ML-r2SCAN, from the Fermi surface predicts that Mn$_3$Sn$_{20}$B$_6$ (space group Fm-3m) has an average Drude plasma frequency of 2.48 eV. ML-r2SCAN meta-GGA gives YNb$_2$Mn$_9$ (space group C2/m) an intraband plasma frequency of 1.23 eV. ML-r2SCAN meta-GGA predicts that CaMg3Pt (space group P21/m) has an intraband plasma frequency of 4.67 eV. ML-r2SCAN meta-GGA gives In$_2$Fe$_3$AgPd$_{12}$ (space group Pmmm) an intraband plasma frequency of 4.23 eV. ML-r2SCAN meta-GGA gives Hf$_4$RuRh$_5$ (space group P-4) an intraband plasma frequency of 3.42 eV. ML-r2SCAN+rVV10 gives BaCu (space group P6$_3$/mmc) an intraband plasma frequency of 2.77 eV. ML-r2SCAN meta-GGA predicts that Zr$_{45}$Sc$_2$H$_4$S$_{18}$ (space group I4/mmm) has an intraband plasma frequency of 2.30 eV. ML-r2SCAN meta-GGA gives Er$_2$Be$_{22}$Zn$_4$Tc (space group P-62m) an intraband plasma frequency of 3.15 eV. ML-r2SCAN meta-GGA predicts that Y2MgCu3 (space group P63/mmc) has an intraband plasma frequency of 3.58 eV. ML-r2SCAN meta-GGA gives ScPt$_2$Pb (space group Cmcm) an intraband plasma frequency of 4.23 eV. ML-r2SCAN meta-GGA gives BaPt$_3$GaSi (space group Cmcm) an intraband plasma frequency of 3.63 eV. ML-r2SCAN meta-GGA predicts that Hf$_6$Co$_2$Ga (space group Immm) has an intraband plasma frequency of 1.83 eV.